# Estimates from a network trained on simulations for materials that may not exist (not calculations)

## Pd4CaAs2 [Cmmm]
ML-r2SCAN results
formation energy from the elements: -0.6 eV atom⁻¹